# Estimates from a network trained on simulations for possibly hypothetical materials

- ZrV2O7 in C2/c, (20-1) surface: ML-r2SCAN meta-GGA VBM depth below vacuum 8.5 eV
- BeLi2Na4O4 in P42/nmc, no. 137, (110) slab: ML-r2SCAN+rVV10 VBM depth below vacuum 3.1 eV
- PbS2Zn in P21, no. 4, (210) slab: ML-r2SCAN+rVV10 VBM depth below vacuum 5.6 eV
- chalcopyrite GaInSb2, (110) slab: ML-r2SCAN meta-GGA VBM depth below vacuum 4.7 eV